Zr$_{6}$FeAl$_{2}$–InP (001) interface / ML-r2SCAN / interface energy per unit area -1.0 J/m2
cubic KBr (100)/rhombohedral LaAlO$_{3}$ (01-12) heterojunction, lattice match 3 / ML-r²SCAN+rVV10 with HSE06 band edges / valence band step from LaAlO$_{3}$ to KBr -0.9 eV
monoclinic LiHfF$_{5}$ (#15) / ML-r2SCAN / optical dielectric constant calculated with r2SCAN 2.1
monoclinic CsCuHfS$_{3}$ (#11), Cu$_\text{S}$ defect, growth conditions giving the lowest defect formation energy / ML-r²SCAN with HSE06 band edges (remark: further charges may be stable) / energy of defect formation with the Fermi level at the gap centre 1.8 eV
CuScO4 (P21/c) / ML-HSE06 / estimated energy band gap 1.6 eV
tetragonal Sc$_{4}$PtCu$_{2}$In (#111) / ML-r2SCAN / incompressibility 100 GPa
monoclinic NbAs$_{2}$ (001)/SiO$_{2}$ (100) [I-42d] / ML-r²SCAN+rVV10 (remark: this method failed a lab check) / work of separation (WoS) 2.3 J/m2
Nb$_{3}$Pb–ZnS (001) interface / ML-r²SCAN with HSE06 band edges (remark: this method failed a lab check) / n-type barrier height 1.3 eV
Zn4Si11O26 (P1) / ML-r²SCANh / ε$_{∞}$ 2.3
a-SiO$_{2}$/a-HfO$_{2}$ (oxide layer: 75% Ca + 25% La) / ML-r2SCAN (remark: a learned potential made the glass; this method failed a lab check; the HfO2 is largely crystalline) / threshold voltage shift -0.83 V
monoclinic Mn(TeO$_{4}$)F (#12) / ML-HSE06 / estimated energy band gap 2.4 eV
orthorhombic Ba$_{2}$Ge (#62), Al$_\text{Ge}$ defect / ML-HSE06 (remark: further charges may be stable) / (+1/0) defect level above the top of the valence band 0.1 eV